Machine-learning estimates, not calculations

When tetragonal SnO2(100)/monoclinic LaTaO4(100) is calculated with estimated r2SCAN+rVV10, the interface separation energy is 0.9 J/m².
We ran estimated r2SCAN+rVV10 on bcc W(110)/TiSi2-type RuAl2(001) (remark: this method failed a lab check: work of separation) and found that its interface separation energy is 4.4 J/m².
We ran estimated r2SCAN+rVV10 on Fm-3m Au(100) on I4/m Ga2Te5(121) (remark: this method failed a lab check: work of separation) and found that its interface separation energy is 1.2 J/m².
When bcc W(100)/cubic ScSe(100) is calculated with estimated r2SCAN+rVV10, the interface separation energy is 2.3 J/m².
When cubic TiRu(110)/tetragonal FePt(001) is calculated with estimated r2SCAN+rVV10, the interface separation energy is 4.8 J/m².
When tetragonal LuPO4(110)/tetragonal SnO2(101) is calculated with estimated r2SCAN+rVV10, the interface separation energy is 1 J/m².
When cubic TbNiSb(100)/SiC(100) [F-43m] is calculated with estimated r2SCAN+rVV10, the interface separation energy is 3.6 J/m².
When P6/mmm TiB2(10-12) on R-3m Y2C(0001) is calculated with estimated r2SCAN+rVV10, the interface separation energy is 2.9 J/m².
We ran estimated r2SCAN+rVV10 on rhombohedral Ti5Al2C3(0001)/monoclinic Co2Al9(101) and found that its interface separation energy is 4 J/m².
When NaCl-type ThGe(100)/antiperovskite Na3OCl(100) is calculated with estimated r2SCAN+rVV10 (remark: this method failed a lab check: work of separation), the interface separation energy is 2.2 J/m².
When Al3Sc(111) deposited on SrO-terminated cubic perovskite-type SrTiO3(001) is calculated with estimated r2SCAN+rVV10 (remark: this method failed a lab check: a work of adhesion's change between two substrates), the work of interfacial separation per unit area is 0.9 J/m².
We ran estimated r2SCAN+rVV10 on hexagonal Hf5Ge3(10-10)/cubic ZnAl2O4(110) (remark: this method failed a lab check: work of separation) and found that its interface separation energy is 2.6 J/m².
We ran estimated r2SCAN+rVV10 on orthorhombic YSi(001)/cubic NaBr(100) (remark: this method failed a lab check: work of separation) and found that its interface separation energy is 0.5 J/m².
When cubic NdSe(100)/cubic LaS(100) is calculated with estimated r2SCAN+rVV10, the interface separation energy is 1.5 J/m².
When cubic ZrMo2(100)/hexagonal SrCuAs(10-10) is calculated with estimated r2SCAN+rVV10 (remark: this method failed a lab check: work of separation), the interface separation energy is 2.4 J/m².
We ran estimated r2SCAN+rVV10 on P-421c Pd4S(100) on F-43m GaN(110) (remark: this method failed a lab check: work of separation) and found that its interface separation energy is 2.3 J/m².